Estimates from a network trained on simulations (not first-principles results).

Calculations on InP (110) contacted by Co with ML-r²SCAN yield an areal energy density of the interface of 1.4 J/m².
Calculations on a crystalline GaPd/Al2O3 stack, with 2 O/nm² at the interface with ML-r²SCAN (remark: a learned potential made the glass) yield a W_sep (unrelaxed) of 1.8 J/m².
With ML-HSE06 with spin–orbit coupling, we obtain for GaAs/GaAs0.8125Sb0.1875 on AlP0.6875Sb0.3125(001) (remark: this method failed a lab check) a hole barrier from GaAs into GaAs0.8125Sb0.1875 of -0.2 eV.
With ML-r2SCAN+rVV10, we obtain for RbInTe2 (space group I4/mcm) a directionally averaged lattice thermal conductivity κl at room temperature for a monoisotopic composition (Peierls–Boltzmann equation, r2SCAN) of 1.6 W m-1 K-1.
With ML-r²SCAN, we obtain for the (11-26) surface of Au5 C2 Hf6 (space group R-3m, #166) a surface formation energy of 1.8 J/m².
Calculations on non-crystalline La0.75Si0.17Hf0.08O1.63 with ML-r2SCAN with HSE06's shift (remark: a learned potential made the glass; this method failed a lab check) yield a predicted Tauc band gap of 5.3 eV.
With ML-r2SCAN+rVV10, we obtain for non-crystalline W0.28Ge0.51S0.21 (remark: a learned potential made the glass) a density (d) of 8.2 g/cc.
With ML-r2SCAN+rVV10 with HSE06 band edges, we obtain for I4/mcm W5Si3(101) on Pnma GdScO3(110) (remark: this method failed a lab check; 4f levels left out) an n-type Schottky barrier of 2.6 eV.
With ML-r²SCAN, we obtain for Pt4 Re3 (space group P63/m, #176) a plasma frequency of 3.3 eV.
With ML-r2SCAN+rVV10, we obtain for C10H6N2S3 (space group P21, #4) a predicted band gap of 1.9 eV.
Calculations on MgRh2SeO3 (space group P41) with ML-r²SCAN yield a static dielectric constant of 13.
With ML-HSE06, we obtain for Tl2PtAs4Se8 (space group P-1) a predicted band gap of 1.5 eV.